Surrogate-model predictions

surrogate HSE06 gives the Cr interstitial immediately neighbouring Cu at an interstitial site in monoclinic HfO2 [P21/c] (remark: shallow levels aren't counted) a +3/+2 level relative to the VBM of 2.64 eV.